Surrogate-model predictions

[ML-predicted HSE06] α-quartz SiO2 (P3221), vacancy of O next to interstitial K (remark: shallow levels aren't counted): charge transition level (+3/+1) below the conduction band minimum = 5.99 eV
[ML-predicted HSE06] rutile TiO2 (P42/mnm), Be_Ti-N_O pair (remark: shallow levels aren't counted): transition level below conduction band (+5/+3) = 2.45 eV
[ML-HSE06] monoclinic HfO2, nearest-neighbor pair of a Be interstitial and a Ti_Hf substitution (remark: shallow levels aren't counted): transition level below conduction band (0/-1) = 0.87 eV
[estimated HSE06] α-Al2O3, nearest-neighbour configuration of a single Cu interstitial and the W-on-Al substitution (remark: shallow levels aren't counted): energy of the +4/+3 transition below the conduction band bottom = 6.03 eV
[estimated HSE06] zircon-type HfSiO4, nearest-neighbor pair of lanthanum on the silicon site and cadmium substituting for hafnium (remark: shallow levels aren't counted): transition level below conduction band (+1/0) = 6.47 eV
[ML-estimated HSE06] β-Si3N4, tantalum atom occupying a silicon site beside substitutional germanium on the silicon sublattice (remark: shallow levels aren't counted): CBM-referenced depth of ε(-2/-3) = 0.24 eV
[estimated HSE06] 2H-WS2 (P63/mmc), Sb_W-Sn_W pair (remark: shallow levels aren't counted): transition level below conduction band (-2/-3) = 0.46 eV
[estimated HSE06] monoclinic ZrO2, first-neighbour pair formed by an interstitial Fe atom and a vacant Zr site (remark: shallow levels aren't counted): -2/-3 level below the conduction band minimum = 1.55 eV